LaCu<sub>2</sub>/Ge(111) Schottky contact by ML-r²SCAN with HSE06 band edges (remark: this method failed a lab check) => electron injection barrier 0.4 eV